Estimates from a network trained on simulations for real and hypothetical materials (not first-principles results):

ML-r²SCAN run on LaCuAl₄Ge₂ in No. 166 finished: speed of sound (longitudinal) = 5.81 km s⁻¹
ML-r²SCAN run on BaNb₂N₄ in No. 9 finished: speed of sound (longitudinal) = 3.64 km s⁻¹
ML-r²SCAN run on Ba₃GeO₄ in No. 31 finished: speed of sound (longitudinal) = 3.78 km s⁻¹
ML-r²SCAN run on BaLa₃Cr₂As₈Pd₆ in No. 115 finished: speed of sound (longitudinal) = 4.29 km s⁻¹